Machine-learning estimates, not calculations

We ran estimated r²SCAN+rVV10 on monoclinic HfZrO4(001) [ferroelectric hafnia (100)] covered by Bi2MgO6(100) and found that its W_sep is 1.8 J m-2. When cubic HfO2(110) covered by Li(100) is calculated with estimated r²SCAN+rVV10 (remark: this method failed a lab check: work of separation), the W_sep is 1.6 J m-2. We ran estimated r²SCAN+rVV10 on Ru7B3(10-10) covered by Fe(110) and found that its W_sep is 4.8 J m-2. When Pt3Sn(111) on a C40-structured NbSi2(0001) substrate is calculated with estimated r²SCAN+rVV10 (remark: this method has passed no lab check, and failed one on pairs that react), the W_sep is 3.8 J m-2.